{"formula": "In0.0625Al0.9375P/Al0.5Ga0.5As0.75Sb0.25 on GaP(001)", "xc": "ML-HSE06 with spin–orbit coupling", "remark": "this method failed a lab check", "hole barrier from the first layer into the second [eV]": -1.41}
{"formula": "Zn0.9375Mg0.0625S0.0625Se0.9375/Al0.0625Ga0.9375As0.6875P0.3125 on GaAs(001)", "xc": "ML-HSE06 with spin–orbit coupling", "remark": "this method failed a lab check", "hole barrier from the first layer into the second [eV]": -0.87}
{"formula": "interface of AlGaSb (43.75% Al) with AlGaSb (75% Al), coherently strained to (001)-oriented GaSb", "xc": "ML-HSE06 with spin–orbit coupling", "remark": "this method failed a lab check", "hole barrier from the first layer into the second [eV]": 0.14}
{"formula": "interface of GaSb with Al0.9375Ga0.0625As0.4375Sb0.5625, coherently strained to (110)-oriented InAs", "xc": "ML-HSE06 with spin–orbit coupling", "remark": "this method failed a lab check", "hole barrier from the first layer into the second [eV]": 0.62}
{"formula": "interface of In0.125Al0.4375Ga0.4375As with AlGaAs (31.25% Al), coherently strained to (001)-oriented GaAs", "xc": "ML-HSE06 with spin–orbit coupling", "remark": "this method failed a lab check", "hole barrier from the first layer into the second [eV]": -0.01}
{"formula": "interface of MgSTe (37.5% Te) with InGaP (81.25% In), coherently strained to (001)-oriented InAs", "xc": "ML-HSE06 with spin–orbit coupling", "remark": "this method failed a lab check", "hole barrier from the first layer into the second [eV]": -0.68}
{"formula": "interface of ZnCdSe (68.75% Zn) with ZnCdSe (50% Zn), coherently strained to (001)-oriented Zn0.75Cd0.25Se", "xc": "ML-HSE06 with spin–orbit coupling", "remark": "this method failed a lab check", "hole barrier from the first layer into the second [eV]": -0.02}
{"formula": "In0.4375Ga0.5625As0.75P0.25/In0.1875Al0.0625Ga0.75As0.5Sb0.5 on GaSb(001)", "xc": "ML-HSE06 with spin–orbit coupling", "remark": "this method failed a lab check", "hole barrier from the first layer into the second [eV]": -0.22}
{"formula": "Zn0.25Cd0.75S0.4375Te0.5625/CdS0.4375Se0.1875Te0.375 on InP(001)", "xc": "ML-HSE06 with spin–orbit coupling", "remark": "this method failed a lab check", "hole barrier from the first layer into the second [eV]": 0.12}
{"formula": "Cd0.4375Mg0.5625S0.9375Se0.0625/InP on InP(110)", "xc": "ML-HSE06 with spin–orbit coupling", "remark": "this method failed a lab check", "hole barrier from the first layer into the second [eV]": -1.31}
{"formula": "interface of SiGe (25% Ge) with Si0.25Ge0.625Sn0.125, coherently strained to (110)-oriented Si0.25Ge0.75", "xc": "ML-HSE06 with spin–orbit coupling", "remark": "this method failed a lab check", "hole barrier from the first layer into the second [eV]": -0.61}
{"formula": "interface of InP with Hg0.25Zn0.25Cd0.0625Mg0.4375Se, coherently strained to (001)-oriented InP", "xc": "ML-HSE06 with spin–orbit coupling", "remark": "this method failed a lab check", "hole barrier from the first layer into the second [eV]": 0.47}